Estimates from a network trained on simulations (not calculations).

Compound  Symmetry  System  Functional  Remark  Result
hafnium rhenium gold nitride (Hf₉ReAuN₁₂)  Cm  (201) slab  ML-DFT-PBEsol  -  work function Φ 3.85 eV
In₁₄Fe₂Se₃O₂₁  P2₁  -  ML-hybrid DFT (HSE06)  -  electronic dielectric constant 4.61
bismuth niobium oxide (Bi₄Nb₂O₁₁)  P-1  Ru_Nb center, at the defect's most favorable μ limit  ML-r²SCAN with HSE06 band edges  further charges may be stable  formation energy ΔE_f with the Fermi level at the center of the bandgap 0.07 eV
calcium iridium nitride (Ca₂IrN₂)  P2/m  (20-1) slab  ML-DFT (r2SCAN)  -  work function Φ 2.32 eV
Ca-Rh-Al compound Ca₂RhAl₃  P4₃32  (211) slab  ML-DFT (r2SCAN)  -  surface energy 1.14 J/m^2
calcium tin carbide (CaSnC)  P-3m1  -  ML-hybrid DFT (HSE06)  -  estimated band gap E_g 0.00 eV
gallium nitride  P6₃mc  C_N center  an ML model of the study of a defect (r²SCAN+rVV10, against HSE06's band edges)  further charges may be stable  E_form (mid-gap Fermi level, growth conditions favoring the defect) 1.94 eV
InAlN2  Pmc21  interstitial H  an ML model of the study of a defect (r²SCAN, against HSE06's band edges)  further charges may be stable  E_form (mid-gap Fermi level, growth conditions favoring the defect) 0.83 eV
ordered MgSe₀.₇₅S₀.₂₅  Pmn2₁  N_Se center  ML-r²SCAN+rVV10 with HSE06 band edges  further charges may be stable  (1-/0) defect level above the top of the valence band 0.92 eV
Ta-Pt-Mn compound TaPt₂Mn  P4/mmm  (001) slab  ML-DFT (r2SCAN)  -  work function Φ 4.21 eV
Mg3BeO4  Pnma  (001) surface  ML-r²SCAN+rVV10  -  ionization potential (IP) 5.92 eV
film of Pt(111) on CuAlO₂(01−12)  -  -  ML-r²SCAN+rVV10 with HSE06 band edges  -  Schottky barrier height for electrons 2.21 eV